1. Al-Hf-O glass (cation ratio Al:Hf = 80:20): ML-r²SCAN+rVV10 (remark: a learned potential made the glass) Young modulus 159 GPa
2. silicon boron germanium oxide glass (Si0.67B0.23Ge0.1O1.885): ML-r²SCAN+rVV10 (remark: a learned potential made the glass) Young modulus 51.2 GPa
3. Sb-Zr-O glass (29 at.% Zr and 11 at.% O, balance Sb, mass density 2.454 g cm⁻³): ML-r²SCAN+rVV10 (remark: a learned potential made the glass) Young modulus 68 GPa
4. amorphous Te78Nb18Ti4 oxide: ML-r²SCAN+rVV10 (remark: a learned potential made the glass) Young modulus 52.0 GPa
5. Te-S-Sb-Ge glass (39 at.% S, 6 at.% Sb and 2 at.% Ge, balance Te): ML-r²SCAN+rVV10 (remark: a learned potential made the glass) Young modulus 17.8 GPa
6. amorphous Mg15S85: ML-r²SCAN+rVV10 (remark: a learned potential made the glass) Young modulus 16.1 GPa
7. (La0.67Y0.33)2O3 glass: ML-r²SCAN+rVV10 (remark: a learned potential made the glass) Young modulus 84 GPa
8. silicon aluminum magnesium oxide glass (Si0.44Al0.36Mg0.2O1.62): ML-r²SCAN+rVV10 (remark: a learned potential made the glass) Young modulus 98 GPa